Estimates from a network trained on simulations for known or invented materials (not simulated directly):

ML-r²SCAN+rVV10 run on KBaVS4 [Pnma], (001) surface finished: valence band maximum below the vacuum level = 4.89 eV
ML-r²SCAN+rVV10 run on Na4Zr2Ti5WO19 [No. 173] finished: estimated energy band gap = 3.34 eV
ML-HSE06 + SOC run on Ga0.1875Al0.8125P–Ga0.1875Al0.8125As heterointerface on a (001) GaAs substrate (remark: this method failed a lab check) finished: conduction band step from Al0.8125Ga0.1875P to Al0.8125Ga0.1875As = 0.45 eV
ML-r2SCAN run on ScAlZnRu34O3 [No. 1] finished: modulus of elasticity in shear = 161 GPa
ML-r²SCAN+rVV10 run on cubic FeCo(110)/orthorhombic V3B4(001) interface (remark: this method failed a lab check) finished: work of separation (WoS) = 4.55 J/m2
ML-r2SCAN run on V [No. 141], dilute Ga dopant finished: E_sol relative to the pure solute element = -0.94 eV
ML-r²SCAN with HSE06 band edges run on AlGaN2(000-1)/CoSi interface (remark: this method failed a lab check) finished: n-type Schottky barrier height = 0.71 eV
ML-r²SCAN+rVV10 on a learned potential's paths run on BiSbSe3 [No. 10], vacancy-mediated Bi self-diffusion, ion charge: 3, path: the easiest finished: activation barrier for hopping = 1.27 eV
ML-HSE06 run on CaGaAlS4 [No. 82] finished: electronic part of the relative permittivity (εel) = 4.32
ML-r2SCAN run on tin gallium tungsten oxide glass (Sn0.79Ga0.12W0.09O2.03) (remark: a learned potential made the glass) finished: εs = 14.4
ML-r2SCAN run on amorphous Si54Sc46 oxynitride with 24% N (remark: a learned potential made the glass) finished: form. energy = -2.76 eV/atom
ML-r²SCAN+rVV10 with HSE06 band edges run on 1L ZrS3 on a Td-WTe2 electrode (remark: this method failed a lab check) finished: n-type Schottky barrier height = 0.20 eV
ML-r²SCAN+rVV10 run on Bi [No. 166], dilute W dopant finished: E_sol relative to the pure solute element = 3.96 eV
ML-HSE06 + SOC run on In0.375Ga0.625As0.75P0.25–GaAs heterointerface on a (001) In0.0125Al0.9875As substrate (remark: this method failed a lab check) finished: conduction band step from In0.375Ga0.625As0.75P0.25 to GaAs = 0.17 eV
ML-r²SCAN with hybrid band edges run on amorphous Nb0.9Ho0.1O2.4 on 4H-SiC (remark: a learned potential made the glass; this method failed a lab check; 4f levels left out) finished: conduction-band offset ΔEc (Nb0.9Ho0.1O2.4 relative to 4H-SiC) = -0.21 eV
ML-HSE06 run on Rb2La12Au3Cl25 [No. 166] finished: estimated energy band gap = 0.54 eV
ML-r2SCAN run on Rh2PtSb [Immm] finished: ħω_p = 4.57 eV
ML-HSE06 run on ZnSiTeO6 [No. 149] finished: electronic part of the relative permittivity (εel) = 3.54
ML-r²SCAN+rVV10 run on gallium boron aluminum oxide glass (Ga0.68B0.2Al0.12O1.5) (remark: a learned potential made the glass) finished: Young's modulus (Y) = 105 GPa
ML-r2SCAN run on SrFe2Ge2O8 [P21/c], (102) surface finished: surface energy = 0.85 J/m2
ML-r2SCAN run on crystalline W3Lu/a-HfO2 (remark: a learned potential made the glass; this method failed a lab check) finished: effective work function = 3.67 eV
ML-r2SCAN run on H-terminated diamond(110)/PtIn2 interface finished: interface energy = 0.06 J/m2
ML-r²SCAN+rVV10 run on Tl3ScPu2Se6 [No. 12] finished: hole effective mass mp* = 1.98 m0
ML-r²SCAN+rVV10 run on 2L-Ni2Ga2Se5 (remark: this method failed a lab check) finished: reversible work of separation per unit interface area = 0.299 J/m2
ML-r2SCAN run on LaS on Si(111), with segregated Pt finished: interface energy = 0.14 J/m2
ML-r²SCAN+rVV10 with HSE06 band edges run on ordered Mg0.75Hg0.25Te [No. 215], Li_{Hg} defect (remark: further charges may be stable) finished: transition level ε(-1/0) measured from the VBM = 0.33 eV
ML-r2SCAN run on Hf3Ba on amorphous Al2O3 (remark: a learned potential made the glass) finished: work of adhesion Wad for rigid separation = 2.21 J/m2
ML-r2SCAN run on InRh7 [P-6m2] finished: bulk elastic modulus = 242 GPa
ML-r2SCAN run on V6CP2 [No. 12] finished: electrical resistivity at 300 K = 52 μΩ·cm
ML-HSE06 run on Ca3Y2UN6 [C2/m], (021) surface, from the bulk band edges finished: valence band maximum below the vacuum level = 3.55 eV
ML-r²SCAN+rVV10 run on lanthanum zirconium phosphorus oxide glass (Zr/(La+Zr+P) = 0.36, P/(La+Zr+P) = 0.07) (remark: a learned potential made the glass) finished: volumetric mass density = 5.77 g/cm^3
ML-r²SCAN+rVV10 run on sodium titanium hafnium oxide glass (Ti/(Na+Ti+Hf) = 0.27, Hf/(Na+Ti+Hf) = 0.16) (remark: a learned potential made the glass) finished: Young's modulus (Y) = 64 GPa